These calculated values have been blurred a little, so none is exact

approximate DFT-HSE06 gives C incorporated on the O sublattice adjacent to N incorporated on the O sublattice in alpha-Al₂O₃ a transition level above valence band (-1/-2) of 5.09 eV.

approximate DFT-HSE06 predicts that C on Si's site in β-Si3N4 [P63/m] has a transition level above valence band (0/-2) of 3.97 eV.

approximate DFT-HSE06 predicts that Zn on Si's site next to Zn on Si's site in diamond cubic Si [Fd-3m] has a transition level above valence band (0/-1) of -0.32 eV.

approximate DFT-HSE06 gives As on the B site adjacent to a B vacancy in cubic BAs [F4̄3m] a transition level above valence band (+1/0) of 0.6 eV.

approximate DFT-HSE06 gives Si incorporated on the In sublattice adjacent to an In vacancy in InP (remark: Si_In–v_In can rearrange into a lower defect) a transition level above valence band (-1/-2) of 1 eV.

approximate DFT-HSE06 predicts that Hf on Al's site next to Si on Al's site in wurtzite AlN [P63mc] has a transition level above valence band (+1/0) of 4.43 eV.

approximate DFT-HSE06 predicts that F incorporated on the O sublattice adjacent to a H interstitial in tetragonal ZrSiO₄ [I4₁/amd] has a transition level above valence band (-1/-2) of 5.96 eV.

approximate DFT-HSE06 predicts that As on Te's site next to As on Te's site in zinc-blende CdTe [F-43m] (remark: a lower state of As_Te–As_Te(+1) may be missing) has a transition level above valence band (+2/+1) of -0.13 eV.

approximate DFT-HSE06 predicts that Mg incorporated on the B sublattice adjacent to a N vacancy in c-BN has a transition level above valence band (+1/0) of 1.25 eV.

approximate DFT-HSE06 gives Hf incorporated on the In sublattice adjacent to a Zn vacancy in monoclinic InGaZnO₄ [P2/m] (atomically ordered alloy) (remark: the host may rearrange around Hf_In–v_Zn(+2); a lower state of Hf_In–v_Zn(+2) may be missing; the host may rearrange around Hf_In–v_Zn(+1)) a transition level above valence band (+2/+1) of -0.09 eV.

approximate DFT-HSE06 predicts that N incorporated on the S sublattice adjacent to a S vacancy in molybdenite (MoS₂) [P6₃/mmc] (remark: N_S–v_S(-2) has its parts in two layers; at or just beyond a band edge in HSE06) has a transition level above valence band (-1/-2) of 0.92 eV.

approximate DFT-HSE06 gives As incorporated on the N sublattice adjacent to Fe incorporated on the Ga sublattice in GaN a transition level above valence band (0/-1) of 2.98 eV.

approximate DFT-HSE06 gives Sn incorporated on the Zn sublattice in ZnO a transition level above valence band (+2/+1) of 2.03 eV.

approximate DFT-HSE06 predicts that C on O's site next to Mg on Hf's site in monoclinic HfO2 [P21/c] has a transition level above valence band (-2/-4) of 3.53 eV.

approximate DFT-HSE06 predicts that Al incorporated on the Si sublattice adjacent to Sn incorporated on the Si sublattice in α-quartz SiO₂ [P3₂21] has a transition level above valence band (+1/0) of -0.18 eV.

approximate DFT-HSE06 gives Re on W's site next to a vacancy of Se in 2H-WSe2 [P63/mmc] a transition level above valence band (+1/0) of 0.47 eV.

approximate DFT-HSE06 gives C on O's site next to W on Hf's site in HfZrO4 [Pc] (an ordered alloy) (remark: some electrons of C_O–W_Hf(-4) may be the host's own; some electrons of C_O–W_Hf(-5) may be the host's own) a transition level above valence band (-4/-5) of 5.41 eV.

approximate DFT-HSE06 gives N incorporated on the O sublattice adjacent to Si incorporated on the Ge sublattice in quartz-type GeO₂ a transition level above valence band (0/-1) of 3.58 eV.

approximate DFT-HSE06 predicts that a vacancy of As next to a vacancy of Ga in zinc-blende GaAs [F-43m] has a transition level above valence band (+1/0) of 0.36 eV.

approximate DFT-HSE06 gives O on the N site adjacent to a N vacancy in sinoite (Si₂N₂O) a transition level above valence band (0/-1) of 5.3 eV.

approximate DFT-HSE06 gives Al incorporated on the Ga sublattice adjacent to Mg incorporated on the Ga sublattice in beta-Ga₂O₃ a transition level above valence band (0/-1) of 1.09 eV.

approximate DFT-HSE06 predicts that Ag incorporated on the Zn sublattice adjacent to a Zn vacancy in sphalerite (ZnS) (remark: Ag_Zn–v_Zn(+1) can rearrange into a lower defect; the host may rearrange around Ag_Zn–v_Zn(+1); the host may rearrange around Ag_Zn–v_Zn(0); Ag_Zn–v_Zn can rearrange into a lower defect) has a transition level above valence band (+1/0) of 0.42 eV.

approximate DFT-HSE06 predicts that In incorporated on the Sn sublattice adjacent to N incorporated on the O sublattice in rutile SnO₂ has a transition level above valence band (+3/-1) of 0.82 eV.

approximate DFT-HSE06 gives B incorporated on the Be sublattice adjacent to a Be vacancy in bromellite (BeO) a transition level above valence band (-1/-3) of 8.97 eV.